Estimates, from a fitted model

For each compound: ML-estimated band gap [eV]; ML-estimated melting point [kelvin]; ML-estimated enthalpy of formation from the elements [eV/atom]; ML-estimated Hill shear modulus [GPa]
Ir2SO7: 1.8 1056 -0.99 47.7
CsMoO₆Ta (Fd3̄m, no. 227): 3.2 1594 -2.53 46.3
Rb₀.₉₅Na₀.₀₅Zn₂BCl₂O₃: 6.3 1040 -2.09 13.3
Ga0.68In0.32As0.36P0.64: 1.8 1286 -0.45 42.8
Cr₁.₆Sb₀.₄Te₃: 0.18 1152 -0.34 23.4
AgLuS₂: 2.6 1520 -1.49 24.5
CsKSe: 2.9 990 -1.34 6.7
GeS₀.₃₇Se₀.₆₃: 1.3 875 -0.31 21.1
AgBiO₀.₈S₀.₄₂Se₀.₁₈Te₀.₆: 0.67 1066 -0.58 22.7
H₅O₁₄SmTa₄: 4.2 1284 -2.56 49.1
Cu₀.₅Ge₀.₈Ti₀.₂Pb₁.₇₅S₄: 1.5 1029 -0.56 18.5
ScCuCa₀.₀₂₇Mg₀.₀₀₃O₂: 3.9 2003 -2.67 48.4
Br₆Rb₂Zr: 3.4 1013 -1.91 7.2
P63mc Be0.54Zn0.46O: 5.5 2063 -2.51 87
Se₀.₈O₀.₂: 2.0 473 -0.20 8.7
Ga₀.₈In₀.₂P: 2.2 1479 -0.48 48.6
F₅N₆S₈Sb: 2.7 370 -0.23 5.8
P21/c ZrHg3Se2F6: 3.2 908 -2.03 17.2
Ag₂ZrTe₀.₆S₂.₄: 1.1 1251 -0.87 18.6
MoW₀.₂₅Ge₀.₇₅Se₄: 1.2 1213 -0.55 25.3
Sr₄Te₁₃Tl₆: 0.62 924 -0.77 12.8
GdKO₃Sr: 5.5 2015 -3.03 46.0
SnH₅CI₁.₆Br₁.₄N₂: 1.9 518 -0.33 5.5
Zn₀.₉Cd₀.₁PS₃: 3.2 988 -0.59 18.2